Rh(111) deposited on VSi-terminated V$_{3}$Si(001) (A15 structure) by ML-r2SCAN+rVV10 (remark: this method failed a lab check) → ideal work of separation 5.36 J/m2
W(110) deposited on TiC(001) (rock salt structure) by ML-r2SCAN+rVV10 (remark: this method failed a lab check) → ideal work of separation 4.13 J/m2
Cu(001) deposited on Mo-terminated MoC(0001) (tungsten carbide structure) by ML-r2SCAN+rVV10 (remark: this method failed a lab check) → ideal work of separation 4.02 J/m2
Ir(001) deposited on MoO$_{2}$($\bar{1}$01) (tugarinovite structure) by ML-r2SCAN+rVV10 (remark: this method failed a lab check) → ideal work of separation 2.32 J/m2
Nb(110) deposited on N-terminated TaN(10$\bar{1}$2) (tungsten carbide structure) by ML-r2SCAN+rVV10 (remark: this method failed a lab check) → ideal work of separation 4.01 J/m2
Na(110) deposited on WO$_{3}$(001) (monoclinic tungsten trioxide structure) by ML-r2SCAN+rVV10 (remark: this method failed a lab check) → ideal work of separation 1.91 J/m2
Cd(0001) on Pd2Si(10−11) (Fe2P structure) by ML-r2SCAN+rVV10 (remark: this method failed a lab check) → ideal work of separation 1.73 J/m2
Ag(001) on CaTiO3(001) (orthorhombic perovskite structure) by ML-r2SCAN+rVV10 (remark: this method failed a lab check) → ideal work of separation 0.75 J/m2
Os(0001) on MoB2(01−12) (rhombohedral MoB2 structure) by ML-r2SCAN+rVV10 (remark: this method failed a lab check) → ideal work of separation 4.24 J/m2
Pt3Sn(111) on MgGa2O4(001) (spinel structure) by ML-r2SCAN+rVV10 (remark: this method failed a lab check) → ideal work of separation 0.86 J/m2
Ir(111) deposited on Ru-terminated RuSi(111) (caesium chloride structure) by ML-r2SCAN+rVV10 (remark: this method failed a lab check) → ideal work of separation 4.11 J/m2
V(110) on CaO(001) (rock salt structure) by ML-r2SCAN+rVV10 (remark: this method failed a lab check) → ideal work of separation 1.25 J/m2
Cd(0001) on YPO4(100) (zircon structure) by ML-r2SCAN+rVV10 (remark: this method failed a lab check) → ideal work of separation 0.49 J/m2
CuPd(110) deposited on SiC(110) (zinc blende structure) by ML-r2SCAN+rVV10 (remark: this method failed a lab check) → ideal work of separation 3.21 J/m2
Pt(001) on TaN(10−11) (ε-TaN structure) by ML-r2SCAN+rVV10 (remark: this method failed a lab check) → ideal work of separation 4.25 J/m2
In(101) deposited on PbO(001) (litharge structure) by ML-r2SCAN+rVV10 (remark: this method failed a lab check) → ideal work of separation 0.37 J/m2